Estimated by a model fitted to DFT

Within surrogate r²SCAN+rVV10, the Pt-terminated PtCoO2 (0001) (delafossite type)/Hf (0001) interface (remark: this method has passed no lab check, and failed one on pairs that react) is found to have an interfacial cleavage energy of 7.19 J m⁻². Within surrogate r²SCAN+rVV10, Pa-3 PdAs2(111) on I4/mmm In(101) is found to have a work of separation (WoS) of 1.71 J m⁻². a film of cubic LuPd (110) on orthorhombic ZrGeTe4 (010) was studied in surrogate r²SCAN+rVV10 (remark: this method failed a lab check: work of separation), where its work of separation (WoS) equals 1.27 J m⁻². a film of hexagonal Zr5Al3C (0001) on hexagonal Mo2GaC (0001) was studied in surrogate r²SCAN+rVV10, where its work of separation (WoS) equals 4.89 J m⁻². a film of 4H SiC (0001)A on hexagonal GaN (10-10) was studied in surrogate r²SCAN+rVV10, where its work of separation (WoS) equals 3.77 J m⁻². Fm-3m Pd(110) on Pmc21 ScAlN2(110) [wurtzite (10-10)] was studied in surrogate r²SCAN+rVV10 (remark: this method failed a lab check: work of separation), where its work of separation (WoS) equals 2.68 J m⁻². Fddd TiSi2(111) on I41md TaAs(001) was studied in surrogate r²SCAN+rVV10, where its work of separation (WoS) equals 3.88 J m⁻². Within surrogate r²SCAN+rVV10, a film of tetragonal CoSn2 (101) on tetragonal Co2B (101) is found to have a work of separation (WoS) of 2.94 J m⁻². a film of orthorhombic CrSBr (001) on orthorhombic LaYO3 (001) was studied in surrogate r²SCAN+rVV10, where its work of separation (WoS) equals 0.34 J m⁻². Within surrogate r²SCAN+rVV10, a film of post-perovskite CaPtO3 (010) on orthorhombic Ba2ZnAs2 (110) is found to have a work of separation (WoS) of 1.98 J m⁻². F-43m AlP(100) on P4/nmm CaHI(001) was studied in surrogate r²SCAN+rVV10, where its work of separation (WoS) equals 0.33 J m⁻². a film of cubic Nb3Sn (100) on cubic LaN (100) was studied in surrogate r²SCAN+rVV10 (remark: this method failed a lab check: work of separation), where its work of separation (WoS) equals 2.35 J m⁻². a film of CaCu5-type ThIr5 (10-10) on α-Ga (100) was studied in surrogate r²SCAN+rVV10, where its work of separation (WoS) equals 3.35 J m⁻². Within surrogate r²SCAN+rVV10, a film of cubic Mo3Ge (100) on hcp Os (10-11) is found to have a work of separation (WoS) of 5.38 J m⁻². Pm-3m HoHg(100) on Pna21 ZnSiN2(010) was studied in surrogate r²SCAN+rVV10 (remark: this method failed a lab check: work of separation), where its work of separation (WoS) equals 3.31 J m⁻². Pnma Ni2Ge(100) on R-3 BaSnF6(10-10) was studied in surrogate r²SCAN+rVV10 (remark: this method failed a lab check: work of separation), where its work of separation (WoS) equals 0.56 J m⁻². Pm-3m YPd3(110) on I4/mmm Ba3In2O6(001) was studied in surrogate r²SCAN+rVV10 (remark: this method failed a lab check: work of separation), where its work of separation (WoS) equals 1.35 J m⁻². P212121 KAs(001) on Pnnm OsSb2(101) was studied in surrogate r²SCAN+rVV10, where its work of separation (WoS) equals 0.8 J m⁻². Within surrogate r²SCAN+rVV10, a film of tetragonal Nb3B2 (110) on antiperovskite Sr3BiN (110) (remark: this method failed a lab check: work of separation) is found to have a work of separation (WoS) of 1.37 J m⁻². Within surrogate r²SCAN+rVV10, a film of Pu2C3-type Y2C3 (100) on orthorhombic BaH2 (100) (remark: this method failed a lab check: work of separation) is found to have a work of separation (WoS) of 1.36 J m⁻². Within surrogate r²SCAN+rVV10, a film of orthorhombic Sr3Sn2O7 (100) on sulvanite-type Cu3VSe4 (100) is found to have a work of separation (WoS) of 0.95 J m⁻². Within surrogate r²SCAN+rVV10, a film of cubic GaN (110) on chalcopyrite AgAlTe2 (101) is found to have a work of separation (WoS) of 0.86 J m⁻². Within surrogate r²SCAN+rVV10, a film of cubic TiW (110) [bcc (110)] on cubic HfW2 (110) is found to have a work of separation (WoS) of 4.96 J m⁻². Within surrogate r²SCAN+rVV10, P21/m TaSe3(001) on Pm-3m SmRh(100) is found to have a work of separation (WoS) of 2.35 J m⁻².